Neural-network predictions for possibly hypothetical materials (not first-principles results)

* BiCa electrode on HfSiO4, with 7 interfacial O atoms per nm²: ML-DFT (r2SCAN) (remark: a learned potential made the glass) unrelaxed interfacial separation energy per unit area 2.20 J/m²
* Zr3W electrode on HfO2: ML-DFT (r2SCAN) (remark: a learned potential made the glass) unrelaxed interfacial separation energy per unit area 3.54 J/m²
* CuRu on amorphous Al2O3: ML-DFT (r2SCAN) (remark: a learned potential made the glass) unrelaxed interfacial separation energy per unit area 1.21 J/m²
* Ca3Au on amorphous ZrO2 with 7 O/nm² between them: ML-DFT (r2SCAN) (remark: a learned potential made the glass) unrelaxed interfacial separation energy per unit area 3.26 J/m²